Estimates for ideal, clean interfaces

crystal; functional; remark; work of separation [J/m²]
MoP (0001) [P-6m2] on Ba2HfS4 (110) [I4/mmm]; ML-predicted r²SCAN+rVV10; this method failed a lab check: work of separation; 2.3
Mo (111) [Im-3m] on MgPd (110) [Pm-3m]; ML-predicted r²SCAN+rVV10; -; 2.9
P4/mbm Nb3Si2(100) on I4/m Ta4N5(001); ML-predicted r²SCAN+rVV10; -; 3.3
Pt (111) [Fm-3m] on TiPtGe (100) [F-43m]; ML-predicted r²SCAN+rVV10; this method failed a lab check: work of separation; 4